Tl2WO4 (space group C2/m) by ML-HSE06, on the structure from r2SCAN+rVV10 => electronic permittivity in HSE06 4.15
amorphous Zn83Si17 oxide by ML-r2SCAN+rVV10 (remark: a learned potential made the glass) => Young's modulus 85 GPa
NH4ZnBP2O8 (space group No. 2) by ML-r2SCAN => predicted band gap 5.67 eV
amorphous Al62Y27Si11 oxynitride with 29% N by ML-r2SCAN+rVV10 (remark: a learned potential made the glass) => density 3.73 g/cm³
melt-quenched amorphous Ge23Se19S58 by ML-r2SCAN+rVV10 (remark: a learned potential made the glass) => formation energy -0.18 eV/atom
Ta12Bi6AsAuO42 (space group Cm) by ML-r2SCANh => electronic permittivity 5.08
Ti2TcPbO8 (space group No. 14), V(Tc) migration, ion charge: 2, path: the easiest by ML-r2SCAN on a learned potential's paths => migration barrier 3.08 eV
HfGa3 on CdZnTe2(110) by ML-r2SCAN => interface energy 0.94 J/m²